Output of a DFT surrogate for real and hypothetical materials:

We ran ML-hybrid DFT (HSE06) on rhombohedral Ba3Ge3Mo8Rh9C6 in No. 160 and found that its estimated band gap is 0.00 eV.
When amorphous SiAlBaON (25.4 at.% Si, 9 at.% Al, 4.7 at.% Ba, 45.1 at.% O and 15.9 at.% N) is calculated with ML-DFT (r2SCAN) (remark: a learned potential made the glass), the static dielectric constant is 7.49.
When monoclinic In6Te8BrCl in No. 9 is calculated with ML-DFT (r2SCAN), the electronic permittivity is 7.21.
When LaSc0.25In0.75O3/CaZrO3 on PbZr0.25Ti0.75O3(001) is calculated with an ML model of a dielectric-dependent hybrid+SOC (remark: this method failed a lab check), the hole barrier from the first layer into the second is 0.67 eV.